Estimated by a model fitted to DFT

Sr-terminated SrVO3(001)/rhodium(001) interface; estimated r2SCAN+rVV10 (remark: this method has passed no lab check, and failed one on pairs that react); work of separation: 1.4 J/m²
alumina(01-12) (R-3c) with a niobium nitride (100) (Fm-3m) overlayer; estimated r2SCAN+rVV10 (remark: this method failed a lab check: work of separation); work of separation: 1.2 J/m²
Pm-3m Ti3AlC(111) on Pm-3m HoHg(110); estimated r2SCAN+rVV10; work of separation: 2.9 J/m²
nickel chloride (0001) (R-3m) with a hafnium oxide (001) (P42/nmc) overlayer; estimated r2SCAN+rVV10; work of separation: 0.2 J/m²
Co2AlSi2(0001) (P-3m1) with a pentatitanium trisilicide (0001) (P63/mcm) overlayer; estimated r2SCAN+rVV10; work of separation: 3.6 J/m²
Bi(0001) on SnO2(100) (rutile structure); estimated r2SCAN+rVV10 (remark: this method failed a lab check: a work of adhesion's change between two substrates); work of separation: 0.5 J/m²
Pt(001) on Ti-ended Ti3AlC2(0001) (312 MAX structure); estimated r2SCAN+rVV10 (remark: this method has passed no lab check, and failed one on pairs that react); work of separation: 6.7 J/m²
InSbS3(001) (Pnma) with a TiGa3(112) (I4/mmm) overlayer; estimated r2SCAN+rVV10 (remark: this method failed a lab check: work of separation); work of separation: 0.8 J/m²
scandium trialuminide (110) (Pm-3m) with a bismuth(0001) (R-3m) overlayer; estimated r2SCAN+rVV10; work of separation: 1.2 J/m²
AlInP2(001) (P-4m2) [zincblende (100)] with a zirconium monosulfide (001) (P4/nmm) overlayer; estimated r2SCAN+rVV10 (remark: this method failed a lab check: work of separation); work of separation: 0.4 J/m²
LaMg(110) (Pm-3m) with a PtSn(10-10) (P63/mmc) overlayer; estimated r2SCAN+rVV10; work of separation: 2.7 J/m²
Nb3Si(100) (P42/n) with a tungsten(100) (Pm-3n) overlayer; estimated r2SCAN+rVV10; work of separation: 5.8 J/m²
Ta2GaC(0001) (P63/mmc) with a La10Si8O3(10-10) (P6/mmm) overlayer; estimated r2SCAN+rVV10; work of separation: 3.1 J/m²
beryllium(10-11) (P63/mmc) with a palladium monotelluride (10-10) (P63/mmc) overlayer; estimated r2SCAN+rVV10; work of separation: 1.7 J/m²
copper(I) iodide (100) (F-43m) with an aluminum(100) (Fm-3m) overlayer; estimated r2SCAN+rVV10 (remark: this method failed a lab check: work of separation); work of separation: 0.8 J/m²
Pnma FeB(001) on Pm-3m ZrIr3(100); estimated r2SCAN+rVV10; work of separation: 5.3 J/m²